Surrogate-model predictions

* polar orthorhombic HfO2, N_i migration, 1+ charge state: estimated HSE06 migration barrier 1.67 eV
* 4H-SiC (P63mc), Ga on Si's site next to Zn on Si's site: ML-estimated HSE06 (remark: shallow levels aren't counted) (−1/−2) defect level below the bottom of the conduction band 2.26 eV
* alpha-Al2O3, N–Nb complex (N_O–Nb_Al): estimated HSE06 pair binding energy for N_O^{-1} + Nb_Al^{-1} → (N_O-Nb_Al)^{-2} (positive means attraction) -0.34 eV
* monoclinic ZrO2 (P2_1/c, #14), S–Ta complex (S_O–Ta_Zr): estimated HSE06 pair binding energy for S_O^{+6} + Ta_Zr^{+1} → (S_O-Ta_Zr)^{+7} (positive means attraction) -1 eV